We used a machine-learned model to estimate what the named method would give for every value below; these are not calculations or measurements. Some random noise has been added.

The table lists the ML-estimated HSE06 pair binding energy (energy released on pairing) for neutral defects for interstitial F next to interstitial Nb in zinc-blende SiGe (F-43m, an ordered alloy) as 1.27 eV.
Method: ML-estimated r2SCAN; property: work of separation after relaxation; structure: the Ir(111)/YTaO4(010) junction incorporating a sheet density of 5.0e14 fluorine atoms per cm² (remark: not checked against measurements); value: 1.0 J/m^2.
ML-estimated HSE06 puts the Eb (energy cost of separating the pair) for neutral pair from neutral constituents for Si on As's site next to interstitial Ti in CuAu-I ordered InGaAs2 (P-4m2, an ordered alloy) at 1.3 eV.
The predicted binding energy (positive if they attract) (between neutral defects) for a complex of lanthanum replacing copper and tantalum replacing copper (LaCu–TaCu) in cuprite Cu₂O, using ML-estimated HSE06, is 1.1 eV.
